1. melt-quenched amorphous arsenic-tellurium-sulfur (30 at.% As, 9 at.% Te and 61 at.% S): ML-HSE06 (remark: a learned potential made the glass) predicted gap without tail states 2.35 eV
2. amorphous Ge20Si5Se75: ML-HSE06 (remark: a learned potential made the glass) predicted gap without tail states 2.43 eV
3. melt-quenched amorphous Si<sub>33.7</sub>Sr<sub>1.4</sub>O<sub>57.1</sub>N<sub>7.8</sub>: ML-HSE06 (remark: a learned potential made the glass) predicted gap with tail states 4.90 eV
4. melt-quenched amorphous silicon-antimony-tellurium-selenium (14 at.% Si, 22 at.% Sb, 31 at.% Te and 33 at.% Se): ML-r2SCAN+D3 (remark: a learned potential made the glass) predicted gap without tail states 1.47 eV
5. melt-quenched amorphous Si-Ta-La-O (cation ratio Si:Ta:La = 53:34:13): ML-r²SCAN (remark: a learned potential made the glass) predicted gap with tail states 4.01 eV
6. amorphous Mg58Ge31Ti11 oxide: ML-r²SCAN (remark: a learned potential made the glass) predicted gap with tail states 3.51 eV
7. melt-quenched amorphous gallium-silicon-tellurium-sulfur (12 at.% Ga, 6 at.% Si, 58 at.% Te and 24 at.% S): ML-HSE06 (remark: a learned potential made the glass) predicted gap without tail states 1.45 eV
8. amorphous Al79Y21 oxynitride with 14% N: ML-HSE06 (remark: a learned potential made the glass) predicted gap with tail states 4.33 eV
9. melt-quenched amorphous Si-Y-Ta-O (cation ratio Si:Y:Ta = 58:26:16): ML-r²SCAN (remark: a learned potential made the glass) predicted gap with tail states 4.16 eV
10. melt-quenched amorphous silicon-arsenic-tellurium-selenium (15 at.% Si, 22 at.% As, 21 at.% Te and 42 at.% Se): ML-HSE06 (remark: a learned potential made the glass) predicted gap without tail states 2.06 eV
11. melt-quenched amorphous germanium-antimony-sulfur (54 at.% Ge, 23 at.% Sb and 23 at.% S): ML-r2SCAN+D3 (remark: a learned potential made the glass) predicted gap without tail states 1.16 eV
12. melt-quenched amorphous Mg-Al-Si-O (cation ratio Mg:Al:Si = 65:21:14): ML-HSE06 (remark: a learned potential made the glass) predicted gap with tail states 4.78 eV